Estimated by a model fitted to DFT

We ran surrogate r2SCAN+rVV10 on the MoC(11$\bar{2}$0)/RuAl(110) interface and found that its interface separation energy is 4.23 J/m².

We ran surrogate r2SCAN+rVV10 on the Co$_{2}$MnSi(111)/FeCo(110) interface and found that its interface separation energy is 4.38 J/m².

When the Zr$_{5}$Te$_{4}$(110)/Nb$_{2}$AlC(0001) interface is calculated with surrogate r2SCAN+rVV10, the interface separation energy is 2.36 J/m².

When La(001) on HfO2(100) (polar orthorhombic hafnia structure) is calculated with surrogate r2SCAN+rVV10 (remark: this method failed a lab check: a work of adhesion's change between two substrates), the work of interfacial separation per unit area is 1.83 J/m².

We ran surrogate r2SCAN+rVV10 on the BaHCl(101)/HgCdO$_{2}$(100) interface and found that its interface separation energy is 0.61 J/m².

When Pm-3m SrHg(100) on P63/mmc Pt2Si3(10-10) is calculated with surrogate r2SCAN+rVV10, the interface separation energy is 2.19 J/m².

When the VTc(110)/AlPO$_{4}$(0001) interface is calculated with surrogate r2SCAN+rVV10 (remark: this method failed a lab check: work of separation), the interface separation energy is 1.79 J/m².

When the SeO$_{2}$(100)/Fe$_{2}$O$_{3}$(0001) interface is calculated with surrogate r2SCAN+rVV10, the interface separation energy is 0.57 J/m².

We ran surrogate r2SCAN+rVV10 on the Cu(100)/AgCoO$_{2}$(0001) interface (remark: this method failed a lab check: work of separation) and found that its interface separation energy is 2.54 J/m².

We ran surrogate r2SCAN+rVV10 on W(110) bonded to Mo-terminated A15-type Mo$_{3}$Si(110) (remark: this method has passed no lab check, and failed one on pairs that react) and found that its work of interfacial separation per unit area is 5.19 J/m².

We ran surrogate r2SCAN+rVV10 on the Nb$_{3}$Si(110)/Au(111) interface and found that its interface separation energy is 3.86 J/m².

When the SrCuAs(0001)/BaZnF$_{4}$(110) interface is calculated with surrogate r2SCAN+rVV10, the interface separation energy is 1.21 J/m².